Surrogate-model predictions

- β-Si3N4, Sb-Si pair (Sb_{Si}–Si_{i}): ML-predicted HSE06 (remark: shallow levels aren't counted) transition level above valence band (0/-1) 3.43 eV
- monoclinic ZrO2 in P21/c, interstitial F next to interstitial O: surrogate HSE06 (remark: shallow levels aren't counted) transition level above valence band (+1/-1) 1.48 eV